ML-r2SCAN meta-GGA predicts that monoclinic As2S3SnY6 in C2/m has an imaginary dielectric function ε_2 (interband only) at 3 eV of 7.5. ML-r2SCAN meta-GGA gives orthorhombic AgCa3Zn in Cmcm an imaginary dielectric function ε_2 (interband only) at 3 eV of 4.0. ML-r2SCAN meta-GGA predicts that tetragonal AuCaIn6 in P4/mmm has an imaginary dielectric function ε_2 (interband only) at 3 eV of 13. ML-r2SCAN meta-GGA gives hexagonal PtSiY in P-6 an imaginary dielectric function ε_2 (interband only) at 3 eV of 10. ML-r2SCAN meta-GGA gives tetragonal Rh5Sc2Si2Ta in P4/mbm an imaginary dielectric function ε_2 (interband only) at 3 eV of 16. ML-r2SCAN meta-GGA gives hexagonal C2SeTa3 in P63/mmc an imaginary dielectric function ε_2 (interband only) at 3 eV of 10. ML-r2SCAN meta-GGA predicts that trigonal Ca9Ge3N2 in P-3m1 has an imaginary dielectric function ε_2 (interband only) at 3 eV of 11. ML-r2SCAN meta-GGA gives monoclinic BaN3Zn9 in C2/m an imaginary dielectric function ε_2 (interband only) at 3 eV of 14. ML-r2SCAN meta-GGA predicts that tetragonal LaPt2SeZr in I-4m2 has an imaginary dielectric function ε_2 (interband only) at 3 eV of 13. ML-r2SCAN meta-GGA gives rhombohedral Au4Ir3PtSm8 in R-3m an imaginary dielectric function ε_2 (interband only) at 3 eV of 10. ML-r2SCAN meta-GGA gives Sc16Zn3Co8Pd4Pt in P-4 an imaginary dielectric function ε_2 (interband only) at 3 eV of 12. ML-r2SCAN meta-GGA gives tetragonal F6KTl2Zn in I4/m an imaginary dielectric function ε_2 (interband only) at 3 eV of 0.22. ML-r2SCAN meta-GGA gives tetragonal Ir4NiSc5 in P4/mmm an imaginary dielectric function ε_2 (interband only) at 3 eV of 7.4. ML-r2SCAN meta-GGA gives tetragonal AgGaSi2 in P4/mmm an imaginary dielectric function ε_2 (interband only) at 3 eV of 14. ML-r2SCAN meta-GGA gives monoclinic Ca3PtZn3 in C2/m an imaginary dielectric function ε_2 (interband only) at 3 eV of 5.6. ML-r2SCAN meta-GGA predicts that orthorhombic InRuScSn in Pmmm has an imaginary dielectric function ε_2 (interband only) at 3 eV of 16. ML-r2SCAN meta-GGA gives trigonal As2C2TaV2 in P-3m1 an imaginary dielectric function ε_2 (interband only) at 3 eV of 15. ML-r2SCAN meta-GGA predicts that rhombohedral Cs2O12PaTe3 in R-3m has an imaginary dielectric function ε_2 (interband only) at 3 eV of 0.41. ML-r2SCAN meta-GGA gives MgAuIrSn in P6/m an imaginary dielectric function ε_2 (interband only) at 3 eV of 12. ML-r2SCAN meta-GGA predicts that monoclinic Ag3Te4 in C2/m has an imaginary dielectric function ε_2 (interband only) at 3 eV of 6.9. ML-r2SCAN meta-GGA gives rhombohedral Au4CaMg2Zn in R-3m an imaginary dielectric function ε_2 (interband only) at 3 eV of 6.1. ML-r2SCAN meta-GGA gives SrAg3Ga in C2/m an imaginary dielectric function ε_2 (interband only) at 3 eV of 5.2. ML-r2SCAN meta-GGA gives Ti5Ni6Zn in Immm an imaginary dielectric function ε_2 (interband only) at 3 eV of 22. ML-r2SCAN meta-GGA gives orthorhombic AgIrS3Sn in Cmcm an imaginary dielectric function ε_2 (interband only) at 3 eV of 10. ML-r2SCAN meta-GGA gives cubic Ca2Mg3Y in P4332 an imaginary dielectric function ε_2 (interband only) at 3 eV of 6.4. ML-r2SCAN meta-GGA gives PdPt3Sn4 in Pc an imaginary dielectric function ε_2 (interband only) at 3 eV of 13. ML-r2SCAN meta-GGA predicts that orthorhombic C2V3 in Fddd has an imaginary dielectric function ε_2 (interband only) at 3 eV of 15. ML-r2SCAN meta-GGA gives rhombohedral Al4LaRh2Y in R-3m an imaginary dielectric function ε_2 (interband only) at 3 eV of 10. ML-r2SCAN meta-GGA predicts that cubic GeLaV6 in Pm-3 has an imaginary dielectric function ε_2 (interband only) at 3 eV of 19. ML-r2SCAN meta-GGA predicts that monoclinic Bi6P2SeTe3 in C2/m has an imaginary dielectric function ε_2 (interband only) at 3 eV of 16. ML-r2SCAN meta-GGA gives monoclinic Al2FeNi3 in P21/m an imaginary dielectric function ε_2 (interband only) at 3 eV of 12. ML-r2SCAN meta-GGA gives tetragonal Ni4Pb3RhY2 in P-4m2 an imaginary dielectric function ε_2 (interband only) at 3 eV of 11.